Estimates for ideal, clean interfaces

Calculations on hexagonal CdS(11-20) with a BaNiF6(10-10) overlayer with ML-estimated r²SCAN+rVV10 yield an interface separation energy of 0.5 J m⁻².
With ML-estimated r²SCAN+rVV10, we obtain for RbIO3(11-20) with an AgGaTe2(110) overlayer an interface separation energy of 0.52 J m⁻².
Calculations on PrPt2(111) with a LaSn3(110) overlayer with ML-estimated r²SCAN+rVV10 yield an interface separation energy of 2.67 J m⁻².
With ML-estimated r²SCAN+rVV10, we obtain for Fddd TiSi2(001) on Fm-3m PbF2(111) (remark: this method failed a lab check: work of separation) an interface separation energy of 1.2 J m⁻².
Calculations on Sn2S3(001) with a PtSi(100) overlayer with ML-estimated r²SCAN+rVV10 (remark: this method failed a lab check: work of separation) yield an interface separation energy of 0.95 J m⁻².
Calculations on Bi2Ru2O7(100) with a Nb3B4(001) overlayer with ML-estimated r²SCAN+rVV10 yield an interface separation energy of 4.2 J m⁻².
Calculations on BaSiF6(11-20) with a Ni2B(110) overlayer with ML-estimated r²SCAN+rVV10 (remark: this method failed a lab check: work of separation) yield an interface separation energy of 0.52 J m⁻².
Calculations on PbS(110) with a Cu(100) overlayer with ML-estimated r²SCAN+rVV10 (remark: this method failed a lab check: work of separation) yield an interface separation energy of 1.37 J m⁻².
Calculations on P63/mmc Ta2GaC(0001) on R-3m Ba3Nb2O8(0001) with ML-estimated r²SCAN+rVV10 (remark: this method failed a lab check: work of separation) yield an interface separation energy of 0.55 J m⁻².
Calculations on Rb2ZnCl4(010) with a LaZn(110) overlayer with ML-estimated r²SCAN+rVV10 (remark: this method failed a lab check: work of separation) yield an interface separation energy of 0.41 J m⁻².
Calculations on SnO2(110) with a SrTl(100) overlayer with ML-estimated r²SCAN+rVV10 (remark: this method failed a lab check: work of separation) yield an interface separation energy of 2.5 J m⁻².
Calculations on Y3GaO6(110) with a Nb2Se(001) overlayer with ML-estimated r²SCAN+rVV10 (remark: this method failed a lab check: work of separation) yield an interface separation energy of 1.13 J m⁻².
Calculations on Mg3Sb2(10-11) with a CaAg(010) overlayer with ML-estimated r²SCAN+rVV10 (remark: this method failed a lab check: work of separation) yield an interface separation energy of 1.1 J m⁻².
With ML-estimated r²SCAN+rVV10, we obtain for Cmcm Nb2B3(111) on Pm-3m RuAl(110) an interface separation energy of 4.07 J m⁻².
Calculations on V3Si(100) with an YAg(110) overlayer with ML-estimated r²SCAN+rVV10 yield an interface separation energy of 2.92 J m⁻².
With ML-estimated r²SCAN+rVV10, we obtain for BaBiO3(010) with a CoO(100) overlayer an interface separation energy of 1.2 J m⁻².